{"compound": "Rh(111)/BeAl2O4(101) interface", "method": "ML-r2SCAN+rVV10 with HSE06 band edges", "n-type barrier height [eV]": 5.02}
{"compound": "monolayer WSi2N4 on PdBi2", "method": "ML-r2SCAN+rVV10", "W_ad (unrelaxed) [J/m²]": 0.31}
{"compound": "AuIn2 in contact with ZnO(10-10)", "method": "ML-DFT (r2SCAN)", "interfacial energy γ [J/m²]": 0.93}
{"compound": "amorphous SiO2/HfO2 with a mixed-oxide dipole layer (75% Mo, 25% V)", "method": "ML-DFT (r2SCAN)", "remark": "a learned potential made the glass; this method failed a lab check; the HfO2 is largely crystalline", "ΔV_th [V]": -0.240}
{"compound": "Ta-Ti-Ge-O glass (cation ratio Ta:Ti:Ge = 76:13:11)", "method": "ML-r2SCAN+rVV10", "remark": "a learned potential made the glass", "formation energy [eV/atom]": -2.92}
{"compound": "film of LaZn5(11-21) [P6/mmm] on Ni2Si(001) [Pnma]", "method": "ML-r2SCAN+rVV10", "remark": "this method failed a lab check", "work of separation W_sep [J/m²]": 3.19}
{"compound": "orthorhombic K6TaNbTe2S6", "space_group": "Pnma", "method": "ML-r2SCAN+rVV10", "valence-band hole effective mass [mₑ]": 2.74}
{"compound": "orthorhombic Rb2KNpO5", "space_group": "Immm", "method": "ML-DFT (r2SCAN)", "estimated band gap [eV]": 1.29}
{"compound": "monoclinic Cu2Ga2TeS3", "space_group": "C2", "system": "chlorine-on-sulfur substitution (Cl_S), under the most favorable growth conditions for the defect", "method": "ML-r2SCAN with HSE06 band edges", "remark": "further charges may be stable", "defect formation energy E^f for a mid-gap Fermi level [eV]": 0.92}
{"compound": "GaGeTe(0001) [R-3m] with a Nb(110) [Im-3m] overlayer", "method": "ML-r2SCAN+rVV10 with HSE06 band edges", "remark": "this method failed a lab check", "n-type barrier height [eV]": 0.54}
{"compound": "AlAsSb (Sb fraction 0.0625)/InAlAs (In fraction 0.75) heterostructure, pseudomorphic on InAs(001)", "method": "ML-HSE06 + spin-orbit coupling", "remark": "this method failed a lab check", "valence band discontinuity ΔE_v (positive if higher in AlAs0.9375Sb0.0625) [eV]": -0.04}
{"compound": "tetragonal Ta4WRu", "space_group": "P4/mmm", "method": "ML-DFT (r2SCAN)", "estimated band gap [eV]": 0.00}
{"compound": "Fe(110) on YVO4(110) (zircon structure)", "method": "ML-r2SCAN+rVV10 with HSE06 band edges", "n-type barrier height [eV]": 0.41}
{"compound": "triclinic Zn2V4O9", "space_group": "P-1", "method": "ML-r2SCAN+U", "formation energy [eV/atom]": -2.28}
{"compound": "monoclinic Ag2CdSiTeSe3", "space_group": "Cm", "system": "holmium-on-cadmium substitution (Ho_Cd)", "method": "ML-DD-RSH-CAM", "remark": "further charges may be stable; 4f levels left out", "(+1/0) donor level above the valence band [eV]": 1.40}
{"compound": "cubic Ni2ZrIn", "space_group": "Fm-3m", "system": "(110) face", "method": "ML-BEEF-vdW, on RPBE's structures", "adsorption energy ΔE_N calculated with the BEEF-vdW functional [eV]": -1.54}
{"compound": "tetragonal WNiRh2", "space_group": "P4/mmm", "system": "(001) face", "method": "ML-DFT (r2SCAN)", "r²SCAN ΔE_ads(H) [eV]": -0.69}
{"compound": "Al3SbPPt3C2", "space_group": "Cmcm", "method": "ML-DFT (r2SCAN)", "bulk elastic modulus [GPa]": 155}
{"compound": "ZnSb(010) [Pbca]/SrP(10-10) [P-62m] heterojunction", "method": "ML-r2SCAN+rVV10 with HSE06 band edges", "valence band discontinuity ΔE_v (positive if higher in ZnSb) [eV]": 0.38}
{"compound": "orthorhombic Y6Ni2Sn", "space_group": "Immm", "method": "ML-DFT (r2SCAN)", "bulk elastic modulus [GPa]": 59}
{"compound": "NbIr on Si(111), with segregated Cl", "method": "ML-DFT (r2SCAN)", "interfacial energy γ [J/m²]": -0.05}
{"compound": "triclinic Sr3B9BrN2", "space_group": "P1", "system": "(1-11) face, from the bulk band edges", "method": "ML-DFT (r2SCAN)", "ionisation energy [eV]": 3.67}
{"compound": "Bi2P6WO21", "space_group": "C2", "method": "ML-hybrid DFT (HSE06)", "ε_inf": 3.11}
{"compound": "amorphous Zr58Ga25Ni17", "method": "ML-DFT (r2SCAN)", "remark": "a learned potential made the glass; the modulus is about 15% above a fully relaxed glass's", "Young's modulus E [GPa]": 91}
{"compound": "orthorhombic CaSi6N8", "space_group": "Imm2", "system": "boron-on-nitrogen substitution (B_N)", "method": "ML-hybrid DFT (HSE06)", "remark": "further charges may be stable", "acceptor ionization energy (0/-1) [eV]": 2.35}
{"compound": "Se-Te-As glass (26 at.% Te and 8 at.% As, balance Se)", "method": "ML-r2SCAN with HSE06's shift", "remark": "a learned potential made the glass; this method failed a lab check", "estimated Tauc gap [eV]": 0.96}
{"compound": "Pb(110)/ML PtTe2 junction", "method": "ML-r2SCAN+rVV10", "W_ad (unrelaxed) [J/m²]": 0.55}
{"compound": "silicon zinc aluminum tungsten oxide glass (Si0.3Zn0.3Al0.28W0.12O1.68)", "method": "ML-DFT (r2SCAN)", "remark": "a learned potential made the glass", "zero-frequency dielectric constant": 7.8}
{"compound": "orthorhombic ScIrS3", "space_group": "Pnma", "system": "interstitial hydrogen (H_i), under the most favorable growth conditions for the defect", "method": "ML-r2SCAN+rVV10 with HSE06 band edges", "remark": "further charges may be stable", "defect formation energy E^f for a mid-gap Fermi level [eV]": 1.65}
{"compound": "In0.25Ga0.75As0.875Sb0.125/CdSTe (Te fraction 0.3125) heterostructure, pseudomorphic on InP(001)", "method": "ML-HSE06 + spin-orbit coupling", "remark": "this method failed a lab check", "valence band discontinuity ΔE_v (positive if higher in In0.25Ga0.75As0.875Sb0.125) [eV]": 0.64}
{"compound": "LiMgYTeSe2", "space_group": "R3m", "system": "(01-15) surface", "method": "ML-DFT (r2SCAN)", "surface energy γ [J/m²]": 0.47}
{"compound": "ML MoS2/a-Sc0.8Al0.2O1.5 interface", "method": "ML-r2SCAN with hybrid band edges", "remark": "a learned potential made the glass; this method failed a lab check", "conduction band discontinuity ΔE_c (positive if higher in Sc0.8Al0.2O1.5) [eV]": 2.79}